Estimated by a model fitted to DFT

ZnSe(110) [F4̄3m] on a Li₃Sb(110) [Fm3̄m] substrate was studied in ML-predicted r2SCAN+rVV10, where its work per unit area to separate the interface into two free surfaces equals 0.56 J/m2.
Within ML-predicted r2SCAN+rVV10, NbN(100) [Fm3̄m] on a K₂MgH₄(001) [I4/mmm] substrate (remark: this method failed a lab check: work of separation) is found to have a work per unit area to separate the interface into two free surfaces of 0.58 J/m2.
In(001) [I4/mmm] on a WN(101̄0) [P6̄m2] substrate was studied in ML-predicted r2SCAN+rVV10, where its work per unit area to separate the interface into two free surfaces equals 0.91 J/m2.
Within ML-predicted r2SCAN+rVV10, Zr₂Ni(211) [I4/mcm] on a Ca₃PN(100) [Pm3̄m] substrate (remark: this method failed a lab check: work of separation) is found to have a work per unit area to separate the interface into two free surfaces of 2.02 J/m2.
Fm-3m Fe3Al(100) on Im-3m Mo(100) was studied in ML-predicted r2SCAN+rVV10, where its work per unit area to separate the interface into two free surfaces equals 5.06 J/m2.
Co₂Si(001) [Pnma] on a Pm(0001) [P6₃/mmc] substrate was studied in ML-predicted r2SCAN+rVV10, where its work per unit area to separate the interface into two free surfaces equals 3.44 J/m2.
Within ML-predicted r2SCAN+rVV10, Ni(111) [Fm3̄m] on a GeS(001) [Pnma] substrate (remark: this method failed a lab check: work of separation) is found to have a work per unit area to separate the interface into two free surfaces of 2.04 J/m2.
NaCl(100) [Fm3̄m] on a NaI(100) [Fm3̄m] substrate was studied in ML-predicted r2SCAN+rVV10, where its work per unit area to separate the interface into two free surfaces equals 0.18 J/m2.
WS₂(0001) [P6₃/mmc] on a LiO(0001) [P6₃/mmc] substrate was studied in ML-predicted r2SCAN+rVV10, where its work per unit area to separate the interface into two free surfaces equals 0.46 J/m2.
KZnF₃(110) [Pm3̄m] on an AgAlS₂(101) [I4̄2d] substrate was studied in ML-predicted r2SCAN+rVV10, where its work per unit area to separate the interface into two free surfaces equals 1.07 J/m2.
Pd₂Si(101̄0) [P6̄2m] on an Y₄C₅(100) [Pbam] substrate was studied in ML-predicted r2SCAN+rVV10, where its work per unit area to separate the interface into two free surfaces equals 2.05 J/m2.
Within ML-predicted r2SCAN+rVV10, Ta₂GaC(0001) [P6₃/mmc] on a PtTe₂(0001) [P3̄m1] substrate is found to have a work per unit area to separate the interface into two free surfaces of 2.17 J/m2.
Within ML-predicted r2SCAN+rVV10, Pm-3m CuAu3(100) on P4/mbm Ta3B2(100) is found to have a work per unit area to separate the interface into two free surfaces of 3.86 J/m2.
Pd₄S(100) [P4̄2₁c] on a PtGe(001) [Pnma] substrate was studied in ML-predicted r2SCAN+rVV10, where its work per unit area to separate the interface into two free surfaces equals 3.28 J/m2.
Within ML-predicted r2SCAN+rVV10, R-3m RbLuO2(0001) on P42/mnm ZnF2(101) is found to have a work per unit area to separate the interface into two free surfaces of 0.44 J/m2.
Within ML-predicted r2SCAN+rVV10, Pmmn RuB2(001) on C2/c GdNbO4(010) (remark: this method failed a lab check: work of separation) is found to have a work per unit area to separate the interface into two free surfaces of 1.29 J/m2.
LaSb(100) [Fm3̄m] on a FeCo(110) [Pm3̄m] substrate was studied in ML-predicted r2SCAN+rVV10, where its work per unit area to separate the interface into two free surfaces equals 2.24 J/m2.
Within ML-predicted r2SCAN+rVV10, IrO₂(101) [P4₂/mnm] on a LiGa(111) [Fd3̄m] substrate is found to have a work per unit area to separate the interface into two free surfaces of 2.63 J/m2.
Within ML-predicted r2SCAN+rVV10, BaO₂H₂(001) [P2₁/c] on an YCuS₂(001) [Pnma] substrate is found to have a work per unit area to separate the interface into two free surfaces of 0.58 J/m2.
Within ML-predicted r2SCAN+rVV10, Zr₂Se(010) [Pnnm] on a HoNiSb(110) [F4̄3m] substrate (remark: this method failed a lab check: work of separation) is found to have a work per unit area to separate the interface into two free surfaces of 2.14 J/m2.
Within ML-predicted r2SCAN+rVV10, Co₂Al₉(001) [P2₁/c] on a GdInO₃(101̄0) [P6₃cm] substrate (remark: this method failed a lab check: work of separation) is found to have a work per unit area to separate the interface into two free surfaces of 2.08 J/m2.
Ti₃Al(0001) [P6₃/mmc] on a Ba₂CaWO₆(101) [I4/m] substrate was studied in ML-predicted r2SCAN+rVV10 (remark: this method failed a lab check: work of separation), where its work per unit area to separate the interface into two free surfaces equals 1.65 J/m2.
Im-3m Nb(100) on I4/m Ga2Te5(101) was studied in ML-predicted r2SCAN+rVV10 (remark: this method failed a lab check: work of separation), where its work per unit area to separate the interface into two free surfaces equals 3.16 J/m2.
AlInAs₂(100) [P4̄m2] [zincblende (110)] on a CaTe(100) [Fm3̄m] substrate was studied in ML-predicted r2SCAN+rVV10, where its work per unit area to separate the interface into two free surfaces equals 0.34 J/m2.
Within ML-predicted r2SCAN+rVV10, In(101) [I4/mmm] on a Ge₂ON₂(110) [Cmc2₁] substrate (remark: this method failed a lab check: work of separation) is found to have a work per unit area to separate the interface into two free surfaces of 1.47 J/m2.
Y₂C(0001) [R3̄m] on a ZrN(100) [Fm3̄m] substrate was studied in ML-predicted r2SCAN+rVV10, where its work per unit area to separate the interface into two free surfaces equals 1.87 J/m2.
MoO₂(010) [P2₁/c] on a TiSb₂(112) [I4/mcm] substrate was studied in ML-predicted r2SCAN+rVV10, where its work per unit area to separate the interface into two free surfaces equals 1.58 J/m2.
Within ML-predicted r2SCAN+rVV10, Ibam SiSe2(010) on P4/nmm LaOBr(001) is found to have a work per unit area to separate the interface into two free surfaces of 0.32 J/m2.
Within ML-predicted r2SCAN+rVV10, TiAlN₂(110) [P4/mmm] [rock salt (100)] on a ZnFe₂O₄(100) [Fd3̄m] substrate (remark: this method failed a lab check: work of separation) is found to have a work per unit area to separate the interface into two free surfaces of 2.97 J/m2.
Within ML-predicted r2SCAN+rVV10, CaGa₄O₇(201̄) [C2/c] on a PrBr₃(101̄0) [P6₃/m] substrate is found to have a work per unit area to separate the interface into two free surfaces of 0.52 J/m2.
Within ML-predicted r2SCAN+rVV10, Ir₃Si(001) [I4/mcm] on an IrO₂(110) [P4₂/mnm] substrate is found to have a work per unit area to separate the interface into two free surfaces of 2.71 J/m2.
Within ML-predicted r2SCAN+rVV10, Pm-3m TiRu(110) on Fdd2 Ag2O3(010) (remark: this method failed a lab check: work of separation) is found to have a work per unit area to separate the interface into two free surfaces of 9.07 J/m2.